# Machine-learning estimates (not first-principles results)

formula & symmetry & case & method & surface formation energy [J m⁻²] \\
\hline
Ba4HfTi3O12 & I41/a & (101) surface & ML-r²SCAN & 1.13 \\
Li$_{2}$GeCl$_{6}$(11$\bar{2}$0) & P321, No. 150 & - & ML-r²SCAN & 0.12 \\
ScNbNi$_{2}$Sn$_{2}$(001) & I$\bar{4}$2d, No. 122 & - & ML-r²SCAN & 1.96 \\
RaScF$_{5}$(101) & Cmcm, No. 63 & - & ML-r2SCAN+rVV10 & 0.58 \\